formula  space group  functional  me* [m₀]
Ba₃RbSbO₆  R3̄c  ML-DFT-r2SCAN  0.45
TmYCuTe2As  Cmcm  ML-r²SCAN+rVV10  0.43
KZnScS3  Cmcm  ML-r²SCAN+rVV10  1.09
ReCuCl₄  P6₃mc  ML-r²SCAN+rVV10  4.4
C10H14Br2Ru  P-1  ML-r²SCAN+rVV10  5.4
Y₃AmB₄O₁₂  P2₁/m  ML-r²SCAN+U  22.3
MgCu₂Cs₂I₆  P2₁2₁2  ML-r²SCAN+rVV10  0.35
CdCeK₂Se₄  P2/m  ML-DFT-r2SCAN  32